| crystal | functional | remark | unrelaxed W_sep [J/m2] |
|---|---|---|---|
| a-SiO2–Zr3Ag interface | ML-r2SCAN | a learned potential made the glass | 1.73 |
| a-HfO2–crystalline Pt3In interface, with 7 interfacial O atoms per nm² | ML-r2SCAN | a learned potential made the glass | 2.60 |
| crystalline IrMo on amorphous Al2O3 with 4.5 O/nm² between them | ML-r2SCAN | a learned potential made the glass | 2.18 |
| crystalline Fe3Al on amorphous SiO2 | ML-r2SCAN | a learned potential made the glass | 1.24 |
| largely disordered Y3Mo on amorphous Al2O3 with 7 O/nm² between them | ML-r2SCAN | a learned potential made the glass | 3.11 |
| a-HfSiO4–crystalline Ti3AlN4 interface, with 4.5 interfacial O atoms per nm² | ML-r2SCAN | a learned potential made the glass | 3.42 |
| a-SiO2–CrFe interface | ML-r2SCAN | a learned potential made the glass | 1.67 |
| crystalline MoHf on amorphous HfO2 with 7 O/nm² between them | ML-r2SCAN | a learned potential made the glass | 3.48 |
| a-ZrO2–largely disordered CrHf interface, with 2 interfacial O atoms per nm² | ML-r2SCAN | a learned potential made the glass | 4.48 |
| a-ZrO2–AuTi interface, with 2 interfacial O atoms per nm² | ML-r2SCAN | a learned potential made the glass | 3.51 |
| a-HfO2–Au3La interface | ML-r2SCAN | a learned potential made the glass | 2.15 |
| crystalline Ta3WN4 on amorphous Al2O3 | ML-r2SCAN | a learned potential made the glass | 1.09 |
| a-HfO2–Ta3Fe interface | ML-r2SCAN | a learned potential made the glass | 3.40 |
| a-ZrO2–ZrAl interface | ML-r2SCAN | a learned potential made the glass | 3.14 |
| a-ZrO2–Sb interface, with 4.5 interfacial O atoms per nm² | ML-r2SCAN | a learned potential made the glass | 2.06 |
| a-Al2O3–Al3Ga interface, with 7 interfacial O atoms per nm² | ML-r2SCAN | a learned potential made the glass | 3.10 |